Surrogate-model predictions for possibly hypothetical materials:

When the Zn0.9La0.1O1.05–4H-SiC interface is calculated with ML-r2SCAN with hybrid band edges (remark: a learned potential made the glass; this method failed a lab check), the conduction-edge offset (Zn0.9La0.1O1.05 relative to 4H-SiC) is -1.69 eV.

When Ge at the Si position (Ge_Si) in orthorhombic Bi2SiO5 in Cmc21, No. 36 (at the chemical potential limit most favorable to the defect) is calculated with ML-r2SCAN with HSE06 band edges (remark: further charges may be stable), the midgap formation energy is 0.17 eV.